Approximate values from a learned model for possibly hypothetical materials (not calculations):

Formula & Space group & Method & Remark & Result \\
\hline
GeNbO$_4$ & I4$_1$/amd, tetragonal & ML-r2SCAN & - & shear modulus of elasticity 75 GPa \\
Y3CrO6 & R-3 & ML-r2SCAN+U and HSE06 & - & high-frequency dielectric constant 3.8 \\
AlSb/In0.375Al0.625As0.1875Sb0.8125 on In0.125Al0.875Sb(001) & - & ML-HSE06 with spin–orbit coupling & this method failed a lab check & electron barrier from AlSb into In$_{0.375}$Al$_{0.625}$As$_{0.1875}$Sb$_{0.8125}$ -0.2 eV \\
cubic Ca$_3$BiN(100) with a monoclinic SrNb$_2$O$_6$(010) overlayer & - & ML-r2SCAN+rVV10 with HSE06 band edges & - & hole barrier from SrNb$_2$O$_6$ into Ca$_3$BiN -4.4 eV \\
Sr2AlRhO6 & Fm-3m & ML-r2SCAN & - & formation enthalpy -2.4 eV/atom \\
PtCoO$_2$/diamond(110) metal-semiconductor junction & - & ML-r2SCAN with HSE06 band edges & this method failed a lab check & n-type barrier height 3.5 eV \\
cesium magnesium bromide & R3m & ML-HSE06+D3 & - & predicted energy gap 5.0 eV \\
amorphous indium zinc oxide (In$_{0.78}$Zn$_{0.22}$O$_{1.39}$) & - & ML-r2SCAN & a learned potential made the glass & static relative permittivity 16 \\